Crystal, Symmetry, Theory, Bulk elastic modulus [GPa]
monoclinic Be2 Os2 P1 Si1, #5, ML-DFT (r2SCAN), 227
monoclinic Dy2 O12 Te3, #15, ML-DFT (r2SCAN), 115
Y6Sn2SiSe3, C2/m, ML-r2SCAN+rVV10, 68
Sr2Cr3NiP4, P-3m1, ML-DFT (r2SCAN), 74